Machine-learning estimates, not calculations

estimated HSE06 gives a substitutional K impurity at the Al site next to a substitutional Sc impurity at the Al site in alpha-Al2O3 (remark: shallow levels aren't counted) an acceptor level (-1/0) above E_v of 1.78 eV.
ML-estimated HSE06 predicts that a substitutional Cu impurity at the Hf site next to a substitutional Mn impurity at the Hf site in ferroelectric orthorhombic HfO2 (remark: shallow levels aren't counted) has an acceptor level (-1/0) above E_v of 1.4 eV.
ML-HSE06 gives As on Ga's site next to interstitial Cr in beta-Ga2O3 in C2/m (remark: shallow levels aren't counted) a double donor level (+1/+2) above E_v of 2.84 eV.
ML-predicted HSE06 gives O on C's site next to Pd on C's site in 4H-SiC in P63mc (remark: shallow levels aren't counted) a double acceptor level (-2/-1) above E_v of 3 eV.